At the ML-DD-RSH-CAM level, H_i in Al2TiO5 (aluminum titanium oxide) (Cmcm) (remark: further charges may be stable) shows an acceptor level (-1/0) above E_v of 5.6 eV. At the ML-HSE06 hybrid DFT level, Sb_Te in GaZnAsTe (R3m) (remark: further charges may be stable) shows an acceptor level (-1/0) above E_v of 0.0 eV. At the ML-HSE06 hybrid DFT level, As_O in AgScO2 (silver scandium oxide) (R-3m) (remark: further charges may be stable) shows an acceptor level (-1/0) above E_v of 2.1 eV. According to ML-r²SCAN with HSE06 band edges, Zr_Ga in CuMg2GaS4 (copper magnesium gallium sulfide) (I-42m) (remark: further charges may be stable) has an acceptor level (-1/0) above E_v of 2.8 eV. At the ML-r²SCAN with HSE06 band edges level, In on Zn's site in ZnSnO3 (R3c) (remark: further charges may be stable) shows an acceptor level (-1/0) above E_v of 3.4 eV. According to ML-r²SCAN with HSE06 band edges, Cu on Ca's site in Ca2ZrTiSi2O10 (P-1) (remark: further charges may be stable) has an acceptor level (-1/0) above E_v of 3.2 eV. At the ML-DD-RSH-CAM level, Lu_i in Lu3ScO6 (lutetium scandium oxide) (R-3) (remark: further charges may be stable) shows an acceptor level (-1/0) above E_v of 7.0 eV. At the ML-HSE06 hybrid DFT level, Mg_In in In4Ge3O12 (I-43d) (remark: further charges may be stable) shows an acceptor level (-1/0) above E_v of 0.9 eV. According to ML-HSE06 hybrid DFT, Mg_Al in AgCuAl2Te4 (silver copper aluminum telluride) (I-42m) (remark: further charges may be stable) has an acceptor level (-1/0) above E_v of 0.1 eV. At the ML-HSE06 hybrid DFT level, antisite vanadium on the La sublattice in LaVTe4 (lanthanum vanadium telluride) (P2_1/c) (remark: further charges may be stable) shows an acceptor level (-1/0) above E_v of 0.3 eV. According to ML-HSE06 hybrid DFT, Ru_Mg in MgBeGe2P4 (I-4) (remark: further charges may be stable) has an acceptor level (-1/0) above E_v of 1.5 eV. According to ML-HSE06 hybrid DFT, N_O in CaBi2O4 (calcium bismuth oxide) (C2/c) (remark: further charges may be stable) has an acceptor level (-1/0) above E_v of 1.6 eV. According to ML-HSE06 hybrid DFT, Pt_Ge in Ge7Si25 (P1) (remark: further charges may be stable) has an acceptor level (-1/0) above E_v of 0.9 eV. According to ML-HSE06 hybrid DFT, interstitial N in YAlN2 (I-42d) (remark: further charges may be stable) has an acceptor level (-1/0) above E_v of 1.8 eV. At the ML-r²SCAN with HSE06 band edges level, V_O in Nd2As4O9 (P-1) (remark: further charges may be stable; 4f levels left out) shows an acceptor level (-1/0) above E_v of 3.5 eV. According to ML-HSE06 hybrid DFT, N_O in orthorhombic VInO4 (remark: further charges may be stable) has an acceptor level (-1/0) above E_v of 2.3 eV.